Surrogate-model predictions

{"compound": "RuAl(110)/Ni3Se2(01-12)", "method": "surrogate r2SCAN+rVV10", "work of separation [J/m²]": 2.5}
{"compound": "RuO2(100)/AgAlO2(11-20)", "method": "surrogate r2SCAN+rVV10", "remark": "this method failed a lab check: work of separation", "work of separation [J/m²]": 0.9}
{"compound": "YNi2(111)/V2GaC(0001)", "method": "surrogate r2SCAN+rVV10", "work of separation [J/m²]": 3.6}
{"compound": "P63/mmc Pt2Si3(10-10) on F-43m GaAs(100)", "method": "surrogate r2SCAN+rVV10", "remark": "this method failed a lab check: work of separation", "work of separation [J/m²]": 1.6}
{"compound": "TbTe(100)/TaNi2(112)", "method": "surrogate r2SCAN+rVV10", "work of separation [J/m²]": 2.5}
{"compound": "Be(0001)/CdGeAs2(101)", "method": "surrogate r2SCAN+rVV10", "remark": "this method failed a lab check: work of separation", "work of separation [J/m²]": 0.9}
{"compound": "Nb2Se(100)/Te2SO7(010)", "method": "surrogate r2SCAN+rVV10", "remark": "this method failed a lab check: work of separation", "work of separation [J/m²]": 0.6}
{"compound": "Ba2NF(01-12)/SrGa2Te4(010)", "method": "surrogate r2SCAN+rVV10", "work of separation [J/m²]": 1}